Machine-learning estimates, not calculations

Crystal  Symmetry  System  Theory  Remark  +3/+2 level, VBM-referenced [eV]
3C-SiC  F-43m  N on Si's site next to S on C's site  ML-predicted HSE06  shallow levels aren't counted  0.29